Surrogate-model predictions

{"compound": "bulk 2H-WS₂", "system": "silicon interstitial migration, charge state +4", "method": "ML-predicted HSE06", "migration barrier [eV]": 1.75}
{"compound": "4H-SiC", "system": "magnesium interstitial migration, charge state 0", "method": "ML-predicted HSE06", "migration barrier [eV]": 2.21}
{"compound": "sapphire (Al₂O₃)", "system": "Mg_Al-Coᵢ pair", "method": "ML-HSE06", "E_bind (positive = bound) for (Mg_Al–Coᵢ)[+] formed from Mg_Al[-] + Coᵢ[2+] [eV]": 1.13}
{"compound": "zinc blende BN", "system": "Br_N-Kᵢ pair", "method": "ML-predicted HSE06", "E_bind (positive = bound) for neutral pair from neutral constituents [eV]": 0.45}
{"compound": "C", "space_group": "Fd3̄m", "system": "La_C-Hᵢ pair", "method": "ML-HSE06", "remark": "shallow levels aren't counted", "Ec − ε(2+/+) [eV]": 4.73}
{"compound": "wurtzite GaN", "space_group": "P6₃mc", "system": "V_Ga-Beᵢ pair", "method": "estimated HSE06", "remark": "shallow levels aren't counted", "ε(2+/+) − Ev [eV]": 0.02}
{"compound": "orthorhombic Si₂N₂O", "system": "phosphorus interstitial migration, charge state +5", "method": "ML-HSE06", "migration barrier [eV]": 2.17}
{"compound": "beta-Ga2O3", "space_group": "C2/m", "system": "P on O's site next to Si on Ga's site", "method": "estimated HSE06", "E_bind (positive = bound) for (P_O–Si_Ga)[0] formed from P_O[-] + Si_Ga[+] [eV]": 0.35}
{"compound": "HfO₂", "space_group": "Pca2₁", "system": "N_O-P_O pair", "method": "surrogate HSE06", "E_bind (positive = bound) for (N_O–P_O)[2+] formed from N_O[-] + P_O[3+] [eV]": 2.34}
{"compound": "zinc-blende SiGe", "space_group": "F-43m", "system": "Ca on Ge's site next to Mg on Ge's site, an ordered alloy", "method": "ML-predicted HSE06", "E_bind (positive = bound) for neutral pair from neutral constituents [eV]": 1.1}
{"compound": "zinc blende ZnS", "space_group": "F4̄3m", "system": "Ga_Zn-V_S pair", "method": "ML-predicted HSE06", "remark": "shallow levels aren't counted", "ε(0/-) − Ev [eV]": 2.75}
{"compound": "sphalerite-type CdTe", "system": "Cl_Te-F_Te pair", "method": "ML-predicted HSE06", "E_bind (positive = bound) for (Cl_Te–F_Te)[2+] formed from Cl_Te[+] + F_Te[+] [eV]": 0.1}
{"compound": "HfZrO4", "space_group": "Pc", "system": "C on Zr's site next to La on Zr's site, an ordered alloy", "method": "ML-HSE06", "remark": "shallow levels aren't counted", "ε(0/-) − Ev [eV]": 1.18}
{"compound": "α-quartz SiO2", "space_group": "P3221", "system": "P on O's site next to interstitial K", "method": "ML-estimated HSE06", "E_bind (positive = bound) for (P_O–Kᵢ)[0] formed from P_O[-] + Kᵢ[+] [eV]": 1.62}
{"compound": "2H-WSe2", "space_group": "P63/mmc", "system": "P on Se's site next to Sn on W's site", "method": "surrogate HSE06", "E_bind (positive = bound) for (P_Se–Sn_W)[-] formed from P_Se[-] + Sn_W[0] [eV]": 0.1}
{"compound": "3C-GaP", "system": "Se_P-W_Ga pair", "method": "ML-predicted HSE06", "remark": "shallow levels aren't counted", "ε(2+/+) − Ev [eV]": 0.95}
{"compound": "Si", "space_group": "Fd-3m", "system": "Bi migration by the interstitial mechanism, diamond-cubic, charge 0", "method": "ML-estimated r2SCAN", "migration barrier [eV]": 1.33}
{"compound": "HfSiO₄", "space_group": "I4₁/amd", "system": "Ga_Hf-Sc_Si pair", "method": "ML-predicted HSE06", "remark": "shallow levels aren't counted", "ε(+/0) − Ev [eV]": 0.4}
{"compound": "wurtzite BeO", "space_group": "P63mc", "system": "W on Be's site next to a vacancy of O", "method": "ML-HSE06", "E_bind (positive = bound) for (W_Be–V_O)[2-] formed from W_Be[2-] + V_O[0] [eV]": 4.4}
{"compound": "zinc blende GaAs", "system": "B_Ga-Li_Ga pair", "method": "ML-estimated HSE06", "remark": "shallow levels aren't counted", "Ec − ε(-/2-) [eV]": 0.99}
{"compound": "rhombohedral LaAlO₃", "system": "indium interstitial migration, charge state +1", "method": "surrogate r2SCAN", "migration barrier [eV]": 1.18}
{"compound": "zinc blende BAs", "system": "vacancy-assisted diffusion of substitutional zirconium on boron sites, charge state -2", "method": "estimated r2SCAN", "migration barrier [eV]": 3.77}
{"compound": "zinc blende InP", "space_group": "F4̄3m", "system": "B_In-Li_In pair", "method": "ML-estimated HSE06", "E_bind (positive = bound) for n-type limit, EF = Ec [eV]": 0.02}
{"compound": "w-AlN", "system": "O_N-O_N pair", "method": "ML-estimated HSE06", "E_bind (positive = bound) for (O_N–O_N)[2-] formed from O_N[-] + O_N[-] [eV]": 0.33}